ML-r2SCAN predicts that tetragonal RhHfAs [P4/nmm] has a heat of formation of -0.94 eV/atom. ML-r2SCAN predicts that tetragonal HoCu4Zr8 [I4/mmm] has a heat of formation of -0.08 eV/atom. ML-PBEsol gives orthorhombic Sc6Cu2In [Immm] a heat of formation of -0.27 eV/atom. ML-r2SCAN predicts that Sr8Au2Sn [C2/m] has a heat of formation of -0.45 eV/atom. ML-r²SCAN+rVV10 gives monoclinic Hf4V4As6PdAu10 [P21] a heat of formation of -0.50 eV/atom. ML-r²SCAN+rVV10 predicts that monoclinic SnWSe4 [C2/m] has a heat of formation of -0.39 eV/atom. ML-r2SCAN gives rhombohedral Ba2AuCu [R-3] a heat of formation of -0.38 eV/atom. ML-r2SCAN predicts that tetragonal Mg6Cu3Sb2AsAu4 [P4mm] has a heat of formation of -0.41 eV/atom. ML-r2SCAN gives tetragonal Cu3V [P4/mmm] a heat of formation of 0.05 eV/atom. ML-r²SCAN+U gives orthorhombic Mg14ZnCoO16 [Pmmm] a heat of formation of -2.86 eV/atom. ML-r²SCAN+rVV10 predicts that monoclinic Cs3Rb10Zr2Al3S15 [Pm] has a heat of formation of -1.57 eV/atom. ML-r²SCAN+rVV10 gives monoclinic Ba6Sb2AsS [P21/c] a heat of formation of -1.44 eV/atom. ML-r2SCAN gives orthorhombic BaLaPt2 [Amm2] a heat of formation of -1.05 eV/atom. ML-r2SCAN gives orthorhombic LaAlW3O12 [Fdd2] a heat of formation of -2.71 eV/atom. ML-r²SCAN+rVV10 gives monoclinic Sr6Ge2ON [P21/c] a heat of formation of -1.17 eV/atom. ML-r²SCAN+U+rVV10 predicts that Mn2(NO3)4·5H2O [C2/c] has a heat of formation of -0.90 eV/atom.